According to ML-r²SCAN, the (0001) rhombohedral Zn2CuLi2 surface (R-3m) has a work function φ of 2.6 eV. At the ML-r²SCAN+rVV10 with HSE06 band edges level, the SrMg2Bi2(10-11)/germanium(111) interface shows a valence band discontinuity ΔEv (positive if higher in SrMg2Bi2) of 0.0 eV. At the ML-PBEsol+U, on the structure from r²SCAN+U level, InRh3O6 (R3) shows an ion-clamped dielectric constant of 11. At the ML-r²SCAN+rVV10 with HSE06 band edges level, aluminum(001) deposited on sodium oxide (110) shows a Schottky barrier to the conduction band of 0.0 eV.